Machine-learning estimates, not calculations

Within estimated HSE06, an extra Na atom between lattice sites with Ag at a site normally held by Ti as its nearest neighbour in anatase TiO2 (remark: shallow levels aren't counted) is found to have a E_C − ε(+1/0) of 2.61 eV.

Within ML-predicted HSE06, one Na atom in place of a host Hf atom with Cr at an interstitial site as its nearest neighbour in HfO2 in Pca21 (remark: shallow levels aren't counted) is found to have a CBM-referenced depth of ε(-4/-5) of 0.18 eV.

Ba occupying one In site next to Si occupying one In site in bixbyite In2O3 in Ia-3 was studied in ML-HSE06 (remark: shallow levels aren't counted), where its distance of the +1/0 level below the conduction band equals 1.79 eV.

The first-neighbour pair formed by Mg on the Si sublattice and one C atom in an interstitial position in silicon was studied in estimated HSE06 (remark: shallow levels aren't counted), where its transition level below conduction band (+1/0) equals 0.83 eV.

Within ML-predicted HSE06, a P_O substitution paired with Zr at an Al site in α-Al2O3 in R-3c (remark: shallow levels aren't counted) is found to have a transition level below conduction band (+2/+1) of 5.74 eV.

Within ML-estimated HSE06, Sr substituting for Ca paired with Re substituting for Ca at nearest-neighbour distance in fluorite CaF2 (remark: shallow levels aren't counted) is found to have a depth of the +1/0 level below the CBM of 2.86 eV.

Within ML-HSE06, the Ba_Ga-Sn_Ga pair in zinc-blende GaAs in F-43m (remark: shallow levels aren't counted) is found to have a distance of the +1/0 level below the conduction band of 1.21 eV.

Within ML-HSE06, Lu on Si's site next to Sn on Si's site in alpha-quartz SiO2 in P3221 (remark: shallow levels aren't counted) is found to have a transition level below conduction band (0/-1) of 5.56 eV.

Within estimated HSE06, Al on Sc's site next to interstitial C in bixbyite Sc2O3 (remark: shallow levels aren't counted) is found to have a transition level below conduction band (+2/+1) of 2.58 eV.

A Cl_i interstitial beside substitutional Se on the O sublattice in monoclinic ZrO2 in P21/c was studied in surrogate HSE06 (remark: shallow levels aren't counted), where its +1/0 transition level relative to the CBM (downward) equals 2.65 eV.

Within ML-HSE06, a complex of Al replacing a Ge atom and a Zn_Ge substitution in germanium (remark: shallow levels aren't counted) is found to have a transition level below conduction band (-2/-3) of 0.23 eV.

A complex of Cu at a site normally held by Al and a single N atom replacing O at nearest-neighbour separation in rhombohedral LaAlO3 in R-3c was studied in ML-HSE06 (remark: shallow levels aren't counted), where its ε(+2/-1) measured down from the conduction band edge equals 3.71 eV.

Within ML-predicted HSE06, the Ti_Mg-Cl_i complex in MgO in Fm-3m (remark: shallow levels aren't counted) is found to have an energy of the +2/+1 transition below the conduction band bottom of 3.89 eV.

The first-neighbour pair formed by P occupying one O site and an interstitial H atom in β-Ga2O3 in C2/m was studied in surrogate HSE06 (remark: shallow levels aren't counted), where its ε(+6/+4) measured down from the conduction band edge equals 3.12 eV.

C on N's site next to interstitial K in wurtzite GaN was studied in ML-estimated HSE06 (remark: shallow levels aren't counted), where its energy of the +1/0 transition below the conduction band bottom equals 2.82 eV.